Machine-learning estimates for possibly hypothetical materials

At the ML-r2SCAN level, Pd4BaGe4 in I4/m shows a K0 of 93 GPa.

At the ML-r2SCAN level, Cu6NaSb4S16 in C2/c shows a K0 of 34.5 GPa.

At the ML-r2SCAN level, Ba2ZnPoO6 in P3m1 shows a K0 of 111 GPa.

At the ML-r2SCAN level, Ti2Ca3Si3S5 in Pmm2 shows a K0 of 78 GPa.